A fitted model's guesses

We ran ML-r2SCAN on Fe2Pd6Ga (Fmmm) and found that its plasma frequency is 5.3 eV. We ran ML-r²SCAN+U on a (0 0 1) slab of CuFe2O4 (P4122) (from the bulk band edges) and found that its ionization potential is 5.9 eV. We ran ML-r²SCAN+rVV10 with HSE06 band edges on a MgF2(100)/AgAlTe2(110) stack and found that its valence offset (film less substrate) is -6.2 eV. When the 4H-SiC/a-Si0.9B0.1O1.95 interface is calculated with ML-r²SCAN with hybrid band edges (remark: a learned potential made the glass; this method failed a lab check), the electron barrier is 3.2 eV. When 3C-SiC(001) with a ReB2 overlayer is calculated with ML-r2SCAN, the interface energy is 3.0 J/m². When Ba3Cr2O7 (I4/mmm) is calculated with ML-r²SCAN+U, the mean electron effective mass is 11 electron masses. When AlCu5ScSn3 (P-1) is calculated with ML-r2SCAN, the plasma frequency is 4.3 eV. When AgAl4S8 (C2/m) is calculated with ML-r2SCAN, the plasma frequency is 1.5 eV.